* monoclinic Au2Ca3Ge2Si4 (space group Cm, #8): ML-r2SCAN+rVV10 E_coh 4.32 eV per atom
* PdPtSi (space group Pnma): ML-r²SCAN E_coh 5.58 eV per atom
* hexagonal Bi2CoS4 (space group P-6m2, #187): ML-r²SCAN E_coh 3.31 eV per atom
* hexagonal Ga2Ta2N5 (space group P6_3/mmc, #194): ML-r²SCAN E_coh 5.87 eV per atom